Q: What does an ML model of a learned potential give for amorphous Sb76Al19Sc5 oxynitride with 32% N?
A: The mass density ρm is 4.9 g/cm3.

Q: What does ML-r²SCAN+rVV10 with HSE06 band edges give for tetragonal Zr3GeO8(001) on TiO2(101) (I41/amd)?
A: The ΔEv (Zr3GeO8 relative to TiO2) is -0.3 eV.

Task: estimate the ML-HSE06 result for the N_Ge defect in monoclinic Li2MgCdIn2GeS8 (space group C2/m, No. 12) (remark: further charges may be stable).
Answer: (0/1+) thermodynamic transition level above the valence band edge 1.3 eV

Q: What does ML-r2SCAN give for monoclinic NaSbO2(OH)2 (space group C2/m, No. 12)?
A: The G is 33 GPa.

Task: estimate the ML-HSEsol result for tetragonal Ag8TlAl7Te16 (space group I-4, No. 82).
Answer: estimated Eg 1.2 eV

Q: What does ML-r2SCAN give for the orthorhombic Ti5NbCo6(011) surface (space group Immm, No. 71)?
A: The surface energy is 2.6 J/m².

Task: estimate the ML-r²SCAN+rVV10 result for non-crystalline hafnium lutetium oxynitride (Lu/(Hf+Lu) = 0.33, N/(N+O) = 0.08) (remark: a learned potential made the glass).
Answer: material density 9.5 g/cm3

Task: estimate the ML-LDA result for cubic BeSn (space group P213, No. 198).
Answer: estimated Eg 0.0 eV